| crystal | space group | system | method | result |
|---|---|---|---|---|
| K2Sc2SnS6 | C2/m, #12 | temperature: 300 | ML-r2SCAN+rVV10 | mean lattice thermal conductivity with one isotope of each element at 300 K by the Boltzmann equation in r2SCAN 2.77 W/(m K) |
| Ba2Ca3Ga2Pb2O12 | P31 | at 300 K | ML-r²SCAN | isotopically pure lattice thermal conductivity 1.71 W/(m K) |
| Be3GeAs2Se2 | Cm, #8 | temperature: 300 | ML-r2SCAN+rVV10 | mean lattice thermal conductivity with one isotope of each element at 300 K by the Boltzmann equation in r2SCAN 56 W/(m K) |
| MgBaSe2 | P3m1, #156 | T = 300 K | ML-r2SCAN+rVV10 | isotopically pure lattice thermal conductivity 4.1 W/(m K) |
| PdCrTaO6 | P42nm, #102 | T = 300 K | ML-r2SCAN+U | isotopically pure lattice thermal conductivity 14.7 W/(m K) |
| HgGaSbSe | R3m | at 300 K | ML-r2SCAN+rVV10 | isotopically pure lattice thermal conductivity 1.74 W/(m K) |
| CoTiSeO6 | P-31c | at 300 K | ML-r2SCAN+U | isotopically pure lattice thermal conductivity 7.0 W/(m K) |
| NbS2Br2 | Pm, #6 | T = 300 K | ML-r2SCAN+rVV10 | isotopically pure lattice thermal conductivity 4.7 W/(m K) |
| LiIn4AlSe8 | P-42m, #111 | T = 300 K | ML-r2SCAN+rVV10 | isotopically pure lattice thermal conductivity 3.7 W/(m K) |
| CsTb2PrCdSe6 | P21/c | at 300 K | ML-r2SCAN+rVV10 | isotopically pure lattice thermal conductivity 1.03 W/(m K) |
| BeMnPaO5 | C2/c, #15 | T = 300 K | ML-r2SCAN+U | isotopically pure lattice thermal conductivity 6.3 W/(m K) |
| Ca3AlP3 | Cmce, #64 | T = 300 K | ML-r²SCAN | isotopically pure lattice thermal conductivity 2.86 W/(m K) |
| ZnBeO2 | P-4m2, #115 | T = 300 K | ML-r²SCAN | isotopically pure lattice thermal conductivity 43 W/(m K) |
| Ta3NbIn2O11 | I-42d, #122 | T = 300 K | ML-r²SCAN | isotopically pure lattice thermal conductivity 1.41 W/(m K) |
| indium monoxide | I4/mmm, #139 | - | ML-r²SCAN | mean lattice thermal conductivity with one isotope of each element at 300 K by the Boltzmann equation in r2SCAN 24.0 W/(m K) |
| barium fluorochloride | P4/nmm, #129 | - | ML-r²SCAN | mean lattice thermal conductivity with one isotope of each element at 300 K by the Boltzmann equation in r2SCAN 2.87 W/(m K) |
| MgTm2O4 | Fd-3m, #227 | T = 300 K | ML-r²SCAN | isotopically pure lattice thermal conductivity 17.1 W/(m K) |
| MgIn2SnP4 | R-3, #148 | - | ML-r2SCAN+rVV10 | mean lattice thermal conductivity with one isotope of each element at 300 K by the Boltzmann equation in r2SCAN 16.9 W/(m K) |
| AgMgP2O7 | C2, #5 | T = 300 K | ML-r²SCAN | isotopically pure lattice thermal conductivity 3.01 W/(m K) |
| Mg6NiMnO8 | P4/mmm, #123 | - | ML-r²SCAN | mean lattice thermal conductivity with one isotope of each element at 300 K by the Boltzmann equation in r2SCAN 26.8 W/(m K) |
| V2Bi6MoW4O29 | P1, #1 | - | ML-r2SCAN+rVV10 | mean lattice thermal conductivity with one isotope of each element at 300 K by the Boltzmann equation in r2SCAN 1.17 W/(m K) |
| CdIn4P4S | R3m, #160 | T = 300 K | ML-r2SCAN+rVV10 | isotopically pure lattice thermal conductivity 21.2 W/(m K) |
| Mg2Sn2TeS3 | Fdd2, #43 | - | ML-r²SCAN | mean lattice thermal conductivity with one isotope of each element at 300 K by the Boltzmann equation in r2SCAN 1.28 W/(m K) |
| LaGaWO6 | P-31c, #163 | temperature: 300 | ML-r²SCAN | mean lattice thermal conductivity with one isotope of each element at 300 K by the Boltzmann equation in r2SCAN 2.98 W/(m K) |
| copper antimony ditelluride | R3m, #160 | T = 300 K | ML-r²SCAN | isotopically pure lattice thermal conductivity 1.42 W/(m K) |
| Ra8SbAs3H4 | P-1 | at 300 K | ML-r2SCAN+rVV10 | isotopically pure lattice thermal conductivity 0.91 W/(m K) |
| Cs2KNa2CaBiI10 | P-1, #2 | T = 300 K | ML-r2SCAN+rVV10 | isotopically pure lattice thermal conductivity 0.266 W/(m K) |
| Sr2Al2ZnBi2PbO11 | C2/m, #12 | T = 300 K | ML-r²SCAN | isotopically pure lattice thermal conductivity 1.86 W/(m K) |
| Sr2AlNbO6 | Fm-3m | at 300 K | ML-r²SCAN | isotopically pure lattice thermal conductivity 8.9 W/(m K) |
| ZnGa2Se3Te | P1, #1 | T = 300 K | ML-r²SCAN | isotopically pure lattice thermal conductivity 7.4 W/(m K) |
| magnesium selenide | F-43m, #216 | temperature: 300 | ML-r²SCAN | mean lattice thermal conductivity with one isotope of each element at 300 K by the Boltzmann equation in r2SCAN 30.9 W/(m K) |
| RbTbZnSe3 | Cmcm, #63 | T = 300 K | ML-r2SCAN+rVV10 | isotopically pure lattice thermal conductivity 1.52 W/(m K) |